Calculated results with some random noise added

{"compound": "monoclinic ZrHfO4", "space_group": "Pc, #7", "system": "Fe_{i} migration, ordered ferroelectric, neutral charge state, unpaired electrons: 2", "method": "approximate HSE", "ΔEm ([1 0 0] direction) [eV]": 2.3}
{"compound": "cubic Y2O3", "space_group": "Ia-3, #206", "system": "P_{i} migration, bixbyite, 1- charge state", "method": "approximate r²SCAN", "E_mig for 3D diffusion [eV]": 0.94}
{"compound": "zinc-blende GaAs", "system": "complex formed by a Si-for-Ga substitution and a N-for-As substitution", "method": "approximate HSE", "E(-1/+1) - E_VBM [eV]": 1.09}
{"compound": "rutile SnO2", "space_group": "P42/mnm, #136", "system": "complex formed by a N-for-O substitution and a F-for-O substitution", "method": "approximate HSE", "association energy for (F_{O}-N_{O})× from F_{O}• + N_{O}′ (positive means attraction) [eV]": 0.44}
{"compound": "monoclinic Ga2O3", "space_group": "C2/m, #12", "system": "Cu_{i} migration, β-phase, 2+ charge state, unpaired electrons: 1", "method": "approximate r²SCAN", "ΔEm ([0 1 0] direction) [eV]": 0.12}
{"compound": "cubic MgO", "space_group": "Fm-3m, #225", "system": "Zr_{i} migration, rock-salt, 2+ charge state, unpaired electrons: 2", "method": "approximate r²SCAN", "remark": "In r2SCAN a form with the displaced host atom further from the guest, or the host further rearranged, lies up to 0.6 eV below the lowest compact form; If the spin changes on the way, to 0 unpaired electrons, the barrier in r2SCAN could be as low as 0.55 eV; If the spin changes on the way, to 0 unpaired electrons, the barrier in HSE06 could be as low as 0.45 eV", "E_mig for 3D diffusion [eV]": 1.73}
{"compound": "monoclinic HfO2", "space_group": "P21/c, #14", "system": "complex formed by a C-for-O substitution and a C-for-O substitution", "method": "approximate HSE", "remark": "C_O–C_O(+4) has rearranged away from the named sites; a level of C_O–C_O may be missing", "E(+2/+4) - E_VBM [eV]": 1.76}
{"compound": "HfSiO4", "space_group": "I41/amd", "system": "P on Si's site next to a vacancy of Hf", "method": "approximate HSE", "remark": "the host may rearrange around P_Si–v_Hf(+1); P_Si–v_Hf can rearrange into a lower defect", "E_CBM - E(-1/+1) [eV]": 6.27}